Surrogate-model predictions

Ir(111) on a MgF2(100) substrate was studied in ML-estimated r2SCAN+rVV10 (remark: this method failed a lab check: a work of adhesion's change between two substrates), where its interfacial cleavage energy equals 0.44 J/m^2.

the Pnnm PtGe2(010)/C2/c CaGa4O7(100) interface was studied in ML-estimated r2SCAN+rVV10 (remark: this method failed a lab check: work of separation), where its work of separation (WoS) equals 1.52 J/m^2.